A fitted model's guesses:

Calculations on Pd3Sr on top of amorphous zirconia with ML-r2SCAN meta-GGA (remark: a learned potential made the glass) yield a work per unit area to separate the interface without relaxation of 1.99 J m⁻².